| Crystal | Theory | Remark | Energy of formation [eV/atom] |
|---|---|---|---|
| amorphous La66Zr19Sr15 oxide | ML-r2SCAN+rVV10 | a learned potential made the glass | -3.61 |
| a-Al-Nb-Hf-O (cation ratio Al:Nb:Hf = 55:27:18) | ML-r2SCAN+rVV10 | a learned potential made the glass | -3.20 |
| amorphous Fe13Si11W76 | ML-r2SCAN | a learned potential made the glass | 0.29 |
| amorphous N46Te54 | ML-r2SCAN+rVV10 | a learned potential made the glass | 0.01 |
| amorphous Zr49Y29B22 oxynitride with 48% N | ML-r2SCAN+rVV10 | a learned potential made the glass | -2.55 |
| a-Sn-Ge-Pb-O (cation ratio Sn:Ge:Pb = 66:29:5) | ML-r2SCAN+rVV10 | a learned potential made the glass | -1.70 |
| amorphous Sn72P18Al10 oxynitride with 83% N | ML-r2SCAN+rVV10 | a learned potential made the glass | -0.63 |
| amorphous Nb0.72La0.28O2.22 | ML-r2SCAN+rVV10 | a learned potential made the glass | -3.13 |
| amorphous Si0.45Zn0.4Ga0.15O1.525 | ML-r2SCAN+rVV10 | a learned potential made the glass | -2.37 |
| amorphous Ge54Sb17Se20Te9 | ML-r2SCAN+rVV10 | a learned potential made the glass | 0.04 |
| amorphous Ni39Ti61 | ML-r2SCAN | a learned potential made the glass | -0.21 |
| amorphous Si0.64Zn0.36O1.64 | ML-r2SCAN+rVV10 | a learned potential made the glass | -2.56 |
| amorphous Se66Zr34 | ML-r2SCAN+rVV10 | a learned potential made the glass | -1.31 |
| amorphous Ge17Sb7Te60Se16 | ML-r2SCAN+rVV10 | a learned potential made the glass | 0.01 |
| amorphous Ge28Sb28Te19Se25 | ML-r2SCAN+rVV10 | a learned potential made the glass | -0.01 |
| amorphous Si0.6Li0.4O1.4 | ML-r2SCAN+rVV10 | a learned potential made the glass | -2.83 |